Neural-network predictions for real and hypothetical materials.

ML-r²SCAN run on tetragonal silver tetrabromoaluminate (space group P-42c, no. 112) finished: estimated E_gap = 3.6 eV
ML-r²SCAN with HSE06's shift run on a-Nb-Ta-Si-O (cation ratio Nb:Ta:Si = 56:33:11) (remark: a learned potential made the glass; this method failed a lab check) finished: estimated Tauc gap = 4.3 eV
ML-r²SCAN+rVV10 run on monoclinic CoAgW7Se16 (space group P21, no. 4), neutral W monovacancy, in the tungsten-rich limit finished: defect formation enthalpy ΔH_f = 4.4 eV
ML-r²SCAN+rVV10 with HSE06 band edges run on orthorhombic TlMnUS3 (space group Cmcm, no. 63), Tl monovacancy (remark: further charges may be stable) finished: (-/0) thermodynamic transition level above the valence band edge = 0.3 eV
ML-r²SCAN run on amorphous Mg34Al31B20Zn15 oxide (remark: a learned potential made the glass) finished: static dielectric constant = 8
ML-HSE06 run on tetragonal CdZnTe2 (space group P-4m2, no. 115), N substituting for Te (remark: further charges may be stable) finished: (-/0) thermodynamic transition level above the valence band edge = 0.0 eV
ML-HSE06 run on triclinic HfTa7O20 (space group P1, no. 1), I substituting for O (remark: further charges may be stable) finished: (0/+) thermodynamic transition level above the valence band edge = 2.0 eV
ML-r²SCAN run on tetragonal Lu6RuN4 (space group I4/mmm, no. 139) finished: intrinsic resistivity at 300 K = 22 uOhm cm